Surrogate-model predictions (not simulated directly).

We ran ML-r²SCAN on LuMoGe2 [R-3m] and found that its shear modulus is 61 GPa.
We ran ML-r²SCAN+U on Y4Be15Al5In6O30 [C2/c] and found that its shear modulus is 71 GPa.
When ZrNiSi3 [Cmmm] is calculated with ML-r²SCAN, the shear modulus is 101 GPa.
When ZrFe5Ge [P63/mmc] is calculated with ML-r²SCAN, the shear modulus is 72 GPa.
When TiW2Re [Immm] is calculated with ML-r²SCAN, the shear modulus is 137 GPa.
We ran ML-r²SCAN+rVV10 on ZrTaIr2GeSb [P-4m2] and found that its shear modulus is 80 GPa.
When Rb4SI2 [Cmmm] is calculated with ML-r²SCAN+rVV10, the shear modulus is 4.34 GPa.
When La5TaTl2 [Pbam] is calculated with ML-r²SCAN, the shear modulus is 19.2 GPa.
We ran ML-r²SCAN on Y2Pd3AuAl4 [P-4m2] and found that its shear modulus is 23.8 GPa.
When Co3Cu2Pt2 [C2/m] is calculated with ML-r²SCAN, the shear modulus is 73 GPa.
We ran ML-r²SCAN+rVV10 on ThRhAs [F-43m] and found that its shear modulus is 38.9 GPa.
When Cs6CaCl8 [R-3] is calculated with ML-r²SCAN+rVV10, the shear modulus is 7.2 GPa.
When Mn2ZnGe [P4/mmm] is calculated with ML-r²SCAN, the shear modulus is 62 GPa.
We ran ML-r²SCAN+rVV10 on Rb2CoS16 [P-4b2] and found that its shear modulus is 7.7 GPa.
When BeCo2Al6O12 [R-3m] is calculated with ML-r²SCAN+U, the shear modulus is 116 GPa.
We ran ML-r²SCAN on Ba3Sn5Hg2Pb10S20 [C2/m] and found that its shear modulus is 23.3 GPa.
We ran ML-PBEsol on TbPd2Ge2 [I4/mmm] and found that its shear modulus is 41.7 GPa.
When BaPt3Te4 [R-3m] is calculated with ML-r²SCAN, the shear modulus is 16.7 GPa.
When C13H16Ru [P-1] is calculated with ML-r²SCAN+rVV10, the shear modulus is 6.4 GPa.
When Ta4AlB [P4/mcc] is calculated with ML-r²SCAN, the shear modulus is 145 GPa.
We ran ML-r²SCAN on Nb2CuSi2Al [Cmcm] and found that its shear modulus is 111 GPa.
We ran ML-r²SCAN+rVV10 on In2OsPd [Fm-3m] and found that its shear modulus is 52 GPa.
When CaZn2SrO4 [Pmn21] is calculated with ML-r²SCAN, the shear modulus is 27.3 GPa.
When Zn4NiS5 [P3m1] is calculated with ML-r²SCAN, the shear modulus is 32.1 GPa.